{"formula": "H16C16N2O", "sg": "P-1", "xc": "ML-r2SCAN+rVV10", "CBM effective mass [m₀]": 6.4}
{"formula": "Ra₂Ag₂SbP", "sg": "F4̄3m", "xc": "ML-r2SCAN+rVV10", "remark": "without LO-TO splitting", "highest phonon wavenumber at q = 0 (without LO–TO splitting) [cm^-1]": 183}
{"formula": "SrSnO3/NaNbO3 on Y0.5Bi0.5Sc0.5Lu0.5O3(001)", "xc": "an ML model of a dielectric-dependent hybrid with spin–orbit coupling", "remark": "this method failed a lab check", "conduction band discontinuity ΔE_c (positive if higher in NaNbO₃) [eV]": -0.51}
{"formula": "TiNi₄Ge₃", "sg": "P4/mmm", "case": "(100) surface", "xc": "ML-r2SCAN", "γ_surf [J/m²]": 1.42}
{"formula": "NaBaAlS₃", "sg": "Pnma", "xc": "ML-HSE06", "high-frequency dielectric constant": 4.12}
{"formula": "HfZr₃In₄Pt₈", "sg": "C2/m", "xc": "ML-r2SCAN", "E_f [eV per atom]": -0.94}
{"formula": "SrNi₂Rh", "sg": "Pnnm", "xc": "ML-r2SCAN", "electrical resistivity at 300 K [uOhm cm]": 29.5}
{"formula": "InCrV₂O₆", "sg": "P1", "xc": "ML-r2SCAN+U and HSE06", "ε(0)": 14.5}
{"formula": "interface of InGaAs (In content 25%) with In₀.₃₇₅Al₀.₅Ga₀.₁₂₅P, strained to GaAs (001)", "xc": "ML-HSE06 with spin–orbit coupling", "remark": "this method failed a lab check", "conduction band discontinuity ΔE_c (positive if higher in In₀.₃₇₅Al₀.₅Ga₀.₁₂₅P) [eV]": 0.34}
{"formula": "CdPt on amorphous HfO2", "xc": "ML-r2SCAN", "remark": "a learned potential made the glass; this method failed a lab check", "effective workfunction Φ_eff [eV]": 4.26}
{"formula": "Fd-3m LaPt2(110) on Pnnm PtO2(100)", "xc": "ML-r2SCAN+rVV10 with HSE06 band edges", "remark": "this method failed a lab check", "Schottky barrier Φ_n [eV]": 0.87}
{"formula": "amorphous Ge₀.₂₁As₀.₁₅Te₀.₅₃S₀.₁₁", "xc": "ML-r2SCAN", "remark": "a learned potential made the glass", "static dielectric constant": 20.5}
{"formula": "Ti5Co5Sb6P4", "sg": "Fmmm", "case": "(010) surface", "xc": "ML-r2SCAN", "γ_surf [J/m²]": 0.84}
{"formula": "MgZn2S3", "sg": "Imm2", "case": "S on Zn's site", "xc": "ML-HSE06", "remark": "further charges may be stable", "acceptor ionization energy (0/-) [eV]": 2.05}
{"formula": "amorphous Nb₀.₇₁Si₀.₂₉", "xc": "ML-r2SCAN", "remark": "a learned potential made the glass", "mass density (ρ) [g/cm3]": 7.22}
{"formula": "NiMnO₃", "sg": "P4₃32", "xc": "ML-HSE06", "estimated band gap [eV]": 3.09}
{"formula": "Ca15Zn4BeO20", "sg": "P1", "xc": "ML-HSEsol", "remark": "without LO-TO splitting", "highest phonon wavenumber at q = 0 (without LO–TO splitting) [cm^-1]": 683}
{"formula": "Y₆Ge₂SbS₃", "sg": "C2/m", "xc": "ML-r2SCAN", "compression modulus [GPa]": 77}
{"formula": "HfZr2SN", "sg": "Cmcm", "xc": "ML-r2SCAN", "plasma frequency [eV]": 3.76}
{"formula": "amorphous Al₀.₄₅Zr₀.₃₅B₀.₂O₁.₆₇₅", "xc": "ML-r2SCAN+rVV10", "remark": "a learned potential made the glass", "mass density (ρ) [g/cm3]": 3.95}
{"formula": "Pd–6H-SiC (0001̄) interface", "xc": "ML-r2SCAN with HSE06 band edges", "remark": "this method failed a lab check", "Schottky barrier Φ_n [eV]": 0.93}
{"formula": "TbIn₈Ga₈Cu₄Mo₂", "sg": "P3̄m1", "xc": "ML-r2SCAN", "electrical resistivity at 300 K [uOhm cm]": 32.1}
{"formula": "TiVWIr", "sg": "F-43m", "xc": "ML-r2SCAN", "plasma frequency [eV]": 2.92}
{"formula": "amorphous In₀.₂₂Ge₀.₄₄Sb₀.₂₈Se₀.₀₆", "xc": "ML-r2SCAN with HSE06's shift", "remark": "a learned potential made the glass; this method failed a lab check", "estimated band gap energy by the Tauc method [eV]": 0.27}
{"formula": "Er3W7C6", "sg": "Pm", "xc": "ML-r2SCAN", "remark": "4f levels left out", "estimated band gap [eV]": 0.00}
{"formula": "HfGe2 on Ga2AsSb(110)", "xc": "ML-r2SCAN", "interface energy per unit area [J/m²]": 0.62}
{"formula": "crystalline AlHfC₂/amorphous ZrO₂ gate stack, with 7 O/nm² at the interface", "xc": "ML-r2SCAN", "remark": "a learned potential made the glass", "W_sep (unrelaxed) [J/m²]": 2.96}
{"formula": "amorphous Te₀.₅Se₀.₄Sb₀.₁", "xc": "ML-r2SCAN+rVV10", "remark": "a learned potential made the glass", "mass density (ρ) [g/cm3]": 5.34}
{"formula": "La₂SiAs", "sg": "Cmcm", "xc": "ML-r2SCAN", "compression modulus [GPa]": 67}
{"formula": "Be₇Si₁₄C₁₈", "sg": "P4̄m2", "case": "(100) surface, from the bulk band edges", "xc": "ML-HSE06", "valence band maximum below the vacuum level [eV]": 5.70}
{"formula": "LaAu₃Si₂", "sg": "P6/mmm", "xc": "ML-r2SCAN", "compression modulus [GPa]": 115}
{"formula": "TeO3", "sg": "R-3c", "case": "interstitial H", "xc": "ML-r2SCAN with HSE06 band edges", "remark": "further charges may be stable", "(+/0) defect level above the top of the valence band [eV]": 2.91}